Estimated by a model fitted to DFT

orthorhombic IrGe (101) deposited on fcc Pt (110)
functional: surrogate r2SCAN+rVV10
work of separation per unit area: 3.72 J/m²

La (111)/molybdenum disilicide-structured MoSi2 (101) interface
functional: surrogate r2SCAN+rVV10
remark: this method has passed no lab check, and failed one on pairs that react
interface separation energy: 3.15 J/m²

η′-Cu6Sn5 (100) deposited on cubic BeS (110)
functional: surrogate r2SCAN+rVV10
remark: this method failed a lab check: work of separation
work of separation per unit area: 0.57 J/m²

ZrSi2-type HfGe2 (001) deposited on cubic ZrO2 (111)
functional: surrogate r2SCAN+rVV10
remark: this method failed a lab check: work of separation
work of separation per unit area: 1.19 J/m²

orthorhombic YSi (010) deposited on orthorhombic BaZnF4 (010)
functional: surrogate r2SCAN+rVV10
remark: this method failed a lab check: work of separation
work of separation per unit area: 1.03 J/m²

Pnma Ir2Si(001) on R-3m Ba2NF(10-14)
functional: surrogate r2SCAN+rVV10
remark: this method failed a lab check: work of separation
work of separation per unit area: 2.19 J/m²

I4/mmm ZrAl3(101) on Fd-3m PrMg2(110)
functional: surrogate r2SCAN+rVV10
work of separation per unit area: 2.37 J/m²

orthorhombic ScGe2 (021) deposited on cubic VH2 (110)
functional: surrogate r2SCAN+rVV10
work of separation per unit area: 2.12 J/m²

bcc Nb (111) deposited on hexagonal MoTe2 (0001)
functional: surrogate r2SCAN+rVV10
remark: this method failed a lab check: work of separation
work of separation per unit area: 1.31 J/m²

orthorhombic Bi2O2S (021) deposited on cubic AlAs (111)A
functional: surrogate r2SCAN+rVV10
work of separation per unit area: 1.38 J/m²

P63/mmc Nb4AlC3(0001) on I41/amd Sn(110)
functional: surrogate r2SCAN+rVV10
work of separation per unit area: 3.07 J/m²

rhombohedral Bi2Te3 (0001) deposited on tetragonal Tb2O2Te (101)
functional: surrogate r2SCAN+rVV10
work of separation per unit area: 0.43 J/m²

fcc Pb (110) deposited on rhombohedral CuGaO2 (01-12)
functional: surrogate r2SCAN+rVV10
remark: this method failed a lab check: work of separation
work of separation per unit area: 0.64 J/m²

Hf(0001) on YAlO3(100) (orthorhombic perovskite structure)
functional: surrogate r2SCAN+rVV10
remark: this method failed a lab check: a work of adhesion's change between two substrates
interface separation energy: 2.26 J/m²

orthorhombic Ru2Si (010) deposited on cubic SrF2 (110)
functional: surrogate r2SCAN+rVV10
remark: this method failed a lab check: work of separation
work of separation per unit area: 0.63 J/m²

P6/mmm TaB2(0001) on Fm-3m ZrB12(100)
functional: surrogate r2SCAN+rVV10
work of separation per unit area: 4.95 J/m²

Immm Nb3B4(001) on R-3m RbTmO2(10-14)
functional: surrogate r2SCAN+rVV10
remark: this method failed a lab check: work of separation
work of separation per unit area: 1.99 J/m²

rhombohedral RbHoSe2 (10-14) deposited on hexagonal MoTe2 (0001)
functional: surrogate r2SCAN+rVV10
work of separation per unit area: 0.31 J/m²

cubic FeNi3 (111) deposited on tetragonal CdZnTe2 (100) [zincblende (110)]
functional: surrogate r2SCAN+rVV10
remark: this method failed a lab check: work of separation
work of separation per unit area: 1.61 J/m²

Fd-3m ScNi2(111) on C2/m In2Si2O7(010)
functional: surrogate r2SCAN+rVV10
remark: this method failed a lab check: work of separation
work of separation per unit area: 3.26 J/m²

tetragonal YSi2 (001) deposited on hexagonal NdGa2 (10-11)
functional: surrogate r2SCAN+rVV10
work of separation per unit area: 1.96 J/m²

Pm-3m KMgH3(110) on Pnma MoO3(100)
functional: surrogate r2SCAN+rVV10
work of separation per unit area: 0.58 J/m²

P63/mmc Ta4AlC3(0001) on P6422 TaSi2(0001)
functional: surrogate r2SCAN+rVV10
work of separation per unit area: 5.01 J/m²

hexagonal MgB2 (0001) deposited on orthorhombic BaH2 (100)
functional: surrogate r2SCAN+rVV10
remark: this method failed a lab check: work of separation
work of separation per unit area: 2.06 J/m²